Estimated by a model fitted to DFT

a Fm-3m PtIn2(111)/Pm-3m SrHg(110) junction was studied in ML-r2SCAN+rVV10, where its work of separation per unit area equals 1.5 J/m2.